Approximate values from a learned model for real and hypothetical materials (not simulated directly)

Calculations on trigonal CaCd₂ZnTe₄ [P3̄m1] with ML-r²SCAN+rVV10 yield a mean lattice thermal conductivity with one isotope of each element at 300 K by the Boltzmann equation in r2SCAN of 1.8 W/(m K).
Calculations on tetragonal K₃RuO₃ [P4₂/mnm] (at 300 K) with ML-r2SCAN yield an isotopically pure lattice thermal conductivity of 1.3 W/(m K).
Calculations on rhombohedral Sn₃TeS₈ [R3̄m] (at 300 K) with ML-r²SCAN+rVV10 yield an isotopically pure lattice thermal conductivity of 5 W/(m K).
With ML-r²SCAN+rVV10, we obtain for orthorhombic BaPb₃Se₄ [Cmmm] a mean lattice thermal conductivity with one isotope of each element at 300 K by the Boltzmann equation in r2SCAN of 1.1 W/(m K).